Approximate values from a learned model for possibly hypothetical materials (not first-principles results)

Calculations on the Ag2MgGeS4 (120) surface [Pmn2_1] with ML-DFT (r2SCAN) yield a surface energy σ of 0.32 J/m². Calculations on the Tl3IBrF (001) surface [P2_1/m] with ML-r2SCAN+rVV10 yield a surface energy σ of 0.21 J/m². With ML-DFT (PBEsol), we obtain for the (111) surface of Ba2Ga3Al4Si [P-4m2] a surface energy σ of 0.80 J/m². With ML-DFT (r2SCAN), we obtain for the HfV2Se6 (110) surface [C2/m] a surface energy σ of 0.17 J/m². Calculations on the Ba2TiSnO6 (331) surface [Fm-3m] with ML-DFT (r2SCAN) yield a surface energy σ of 1.32 J/m². With ML-DFT (r2SCAN), we obtain for the Cu7Si6O18 (11-23) surface [R3] a surface energy σ of 0.80 J/m². Calculations on the (001) surface of YTi2Ag6P5O20 [P-1] with ML-DFT (r2SCAN) yield a surface energy σ of 0.50 J/m². Calculations on the (10-17) surface of Co8C4O [R-3m] with ML-DFT (r2SCAN) yield a surface energy σ of 1.71 J/m². With ML-DFT (PBEsol), we obtain for the SrHo9Ga2S8 (001) surface [P2/m] a surface energy σ of 0.77 J/m². With ML-DFT (r2SCAN), we obtain for the FrK2Rb7F10 (130) surface [I4/m] a surface energy σ of 0.26 J/m². With ML-DFT (r2SCAN), we obtain for the Ag2BiB2N4 (10-13) surface [P-3] a surface energy σ of 0.61 J/m². With ML-r2SCAN+rVV10, we obtain for the MoAlB (041) surface [Cmcm] a surface energy σ of 2.47 J/m². Calculations on the (100) surface of Ti13Ga4Pt15N6 [Pm-3m] with ML-DFT (r2SCAN) yield a surface energy σ of 1.81 J/m². Calculations on the Y2AlSi3 (110) surface [Fmmm] with ML-DFT (r2SCAN) yield a surface energy σ of 0.84 J/m². Calculations on the Ga3SbP2 (100) surface [Imm2] with ML-r2SCAN+rVV10 yield a surface energy σ of 0.82 J/m². Calculations on the ThOs2P2 (100) surface [P4/nmm] with ML-DFT (r2SCAN) yield a surface energy σ of 1.63 J/m². With ML-DFT (r2SCAN), we obtain for the MnAl2O4 (010) surface [Pccn] a surface energy σ of 1.41 J/m². With ML-DFT (r2SCAN), we obtain for the (112) surface of Zr3ZnGa3 [Cmcm] a surface energy σ of 1.70 J/m². With ML-DFT (r2SCAN), we obtain for the Al6Ge23RuPt14 (001) surface [Cm] a surface energy σ of 1.08 J/m². With ML-DFT (PBEsol), we obtain for the Ag2Mg2Mo3O8 (010) surface [Cm] a surface energy σ of 1.53 J/m². Calculations on the (111) surface of Ca3WC3 [Cmcm] with ML-DFT (r2SCAN) yield a surface energy σ of 1.02 J/m². Calculations on the K2SeTe (100) surface [Fmmm] with ML-r2SCAN+rVV10 yield a surface energy σ of 0.27 J/m². With ML-DFT (r2SCAN), we obtain for the LiHfPtGa (311) surface [F-43m] a surface energy σ of 1.81 J/m². With ML-DFT (PBEsol), we obtain for the (0001) surface of Co3Rh4Pt [P-6m2] a surface energy σ of 2.10 J/m².